Estimates, from a fitted model

Columns: ML-estimated microhardness [GPa]; ML-estimated Debye temperature [K]; ML-estimated bulk modulus [GPa]; ML-estimated enthalpy of formation [eV atom⁻¹]; ML-estimated thermal conductivity [W/m·K]
Mo₂.₂₉Ir₁.₇₁ 8, 403, 320, -0.21, 23
Co₃Sn₄ 5.8, 317, 120, -0.10, 7.9
BZr₂S₆ (Fdd2, orthorhombic) 3.4, 281, 39, -1.33, 3.0
Cu₀.₀₂₇₆Ag₀.₀₀₂₄As₁.₉₄Te₂.₉₄ 1.5, 179, 32, -0.05, 1.0
HoIrSi₂ 7.3, 308, 160, -0.98, 17
GaBiTe 0.71, 155, 30, -0.32, 2.4
HfMn3O8 13, 588, 210, -2.35, 6.2
Co₁.₅₇Pr₀.₄₃FeGe 6.6, 340, 140, -0.35, 8